Task: estimate the ML-r²SCAN result for MgZr10Ta7Ni8Rh14 (Cmcm, orthorhombic).
Answer: Debye temp. 334 K

Q: What does ML-r²SCAN give for Mg2Zn4Cu2Te7S (I-42m, tetragonal)?
A: The Debye temp. is 197 K.

Task: estimate the ML-r²SCAN result for TaAlO2 (R-3m, rhombohedral).
Answer: Debye temp. 544 K

Task: estimate the ML-r2SCAN+rVV10 result for Ti5Mn6Be4Se15 (Pm, monoclinic).
Answer: Debye temp. 307 K